{"compound": "melt-quenched amorphous Se₀.₅₈Ga₀.₃₉Y₀.₀₃", "method": "ML-r2SCAN+rVV10", "remark": "a learned potential made the glass", "formation energy [eV atom⁻¹]": -0.66}
{"compound": "melt-quenched amorphous silicon aluminum boron oxynitride (Si₀.₈₁Al₀.₁₅B₀.₀₄O₁.₂₉₃N₀.₄₀₈)", "method": "ML-r2SCAN+rVV10", "remark": "a learned potential made the glass", "formation energy [eV atom⁻¹]": -2.44}
{"compound": "amorphous Hf72Al28 oxynitride with 47% N", "method": "ML-r2SCAN+rVV10", "remark": "a learned potential made the glass", "formation energy [eV atom⁻¹]": -2.62}
{"compound": "melt-quenched amorphous Al₀.₄₃B₀.₄₂Zr₀.₁₅", "method": "ML-r2SCAN", "remark": "a learned potential made the glass", "formation energy [eV atom⁻¹]": -0.22}